1. FeMnN4Zr2 [Cmcm]: ML-r²SCAN C44 97.3 GPa